Estimates, from a fitted model

ML-estimated polycrystalline Poisson's ratio
Al2Ge3Mg3O12 0.28
Ba0.42Ni4Sn2.31Sb9.69 0.27
molybdenum monocarbide 0.23
SiAg3 0.35
Nd2BaPr2O7 0.29
V3PtN5 0.29